Predictions of a model fitted to DFT for possibly hypothetical materials (not simulated directly)

According to ML-r²SCAN, LaYAu (#44) has an Im ε$_{inter}$ at ħω = 1.5 eV of 25.5.

According to ML-r²SCAN, Ta$_2$Sn$_3$Pd$_4$ (#12) has an Im ε$_{inter}$ at ħω = 1.5 eV of 27.9.

According to ML-r²SCAN, La2TiIr4Pt3 (P-4m2) has an Im ε$_{inter}$ at ħω = 1.5 eV of 33.5.

According to ML-r²SCAN, MgCrB$_{14}$ (#74) has an Im ε$_{inter}$ at ħω = 1.5 eV of 5.93.

At the ML-r²SCAN level, Li$_2$Tb$_3$Ag$_2$Ge$_4$ (#131) shows an Im ε$_{inter}$ at ħω = 1.5 eV of 16.8.

According to ML-r²SCAN, Y$_2$Pt$_5$Ge$_3$ (#72) has an Im ε$_{inter}$ at ħω = 1.5 eV of 21.4.

At the ML-r²SCAN level, Mn (#194) shows an Im ε$_{inter}$ at ħω = 1.5 eV of 20.5.

At the ML-r²SCAN level, ScYMnGa (#47) shows an Im ε$_{inter}$ at ħω = 1.5 eV of 19.8.